Machine-learning estimates, not calculations

ML-estimated r2SCAN+rVV10 predicts that RuO2 (110)/BaMg2As2 (0001) (remark: this method failed a lab check: work of separation) has a W_sep of 1.77 J m-2.

ML-estimated r2SCAN+rVV10 gives Al (111)/RbErS2 (10-14) (remark: this method failed a lab check: work of separation) a W_sep of 0.66 J m-2.

ML-estimated r2SCAN+rVV10 gives ZrSi (210) (FeB structure) covered by AgMg (110) (remark: this method has passed no lab check, and failed one on pairs that react) a W_sep of 2.13 J m-2.

ML-estimated r2SCAN+rVV10 gives R-3m BaSiF6(11-20) on Fm-3m Li2S(111) a W_sep of 0.39 J m-2.

ML-estimated r2SCAN+rVV10 gives Nb5N6 (10-10)/PtCoO2 (0001) a W_sep of 5.54 J m-2.

ML-estimated r2SCAN+rVV10 gives Pm-3m Ti3AlC(100) on P63/mmc Tb(0001) a W_sep of 2.77 J m-2.

ML-estimated r2SCAN+rVV10 predicts that Ni3S2 (10-11)/AlSb (100) (remark: this method failed a lab check: work of separation) has a W_sep of 1.04 J m-2.

ML-estimated r2SCAN+rVV10 gives AlPO4 (10−12) (berlinite structure) covered by TiN (001) (remark: this method failed a lab check: a work of adhesion's change between two substrates) a W_sep of 0.69 J m-2.

ML-estimated r2SCAN+rVV10 predicts that Im-3m Fe(110) on I4/mcm Cr5B3(112) has a W_sep of 5.3 J m-2.

ML-estimated r2SCAN+rVV10 predicts that P-3m1 Ti2O(01-11) on P-3m1 CaMg2N2(10-11) (remark: this method failed a lab check: work of separation) has a W_sep of 1.3 J m-2.

ML-estimated r2SCAN+rVV10 gives Pnma BaI2(100) on Fm-3m MgS(100) a W_sep of 0.24 J m-2.

ML-estimated r2SCAN+rVV10 predicts that YAg (111)/PtSn2 (110) has a W_sep of 2.17 J m-2.